Formula & Symmetry & Theory & Intrinsic resistivity at 300 K [μΩ cm] \\
\hline
N2 Sc1 Zr1 & P4/mmm, No. 123 & ML-DFT (r2SCAN) & 10.7 \\
Ag1 Ce3 Ra1 Ti15 & P6/mmm, No. 191 & ML-DFT (PBEsol) & 149 \\
C5 Sc6 & C2/m, No. 12 & ML-DFT (r2SCAN) & 60 \\
Cu3AuZn2 & C2221 & ML-DFT (r2SCAN) & 6.5 \\
Cs4 O8 Po1 Sc16 Si4 Te7 & P4/nmm, No. 129 & ML-DFT (PBEsol) & 53 \\
SrC6H & P63/mmc, No. 194 & ML-DFT (r2SCAN) & 9.5 \\
Ir1 N4 Rh3 Sc3 Zr9 & Amm2, No. 38 & ML-DFT (r2SCAN) & 75 \\
Li1 Si6 & Cmmm, No. 65 & ML-DFT (r2SCAN) & 21.2 \\
S1 Sc5 Se5 & C2/m, No. 12 & ML-DFT (r2SCAN) & 39.9 \\
C2 Hf3 Ni1 & P-3m1, No. 164 & ML-PBEsol + spin-orbit coupling & 38.8 \\
C2 F1 Na2 & R-3m, No. 166 & ML-DFT (r2SCAN) & 17.7 \\
Pd2 Y1 & Fd-3m, No. 227 & ML-DFT (r2SCAN) & 28.6 \\
As1 C2 Sn1 Ta4 & P-6m2, No. 187 & ML-DFT (r2SCAN) & 22.0 \\
Sc2Os3Cu & P63/mmc & ML-DFT (r2SCAN) & 50 \\
Mo5 Sb4 & I4/m, No. 87 & ML-DFT (r2SCAN) & 56 \\
Sc4 Sn1 Te3 & I4/mmm, No. 139 & ML-DFT (PBEsol) & 28.2 \\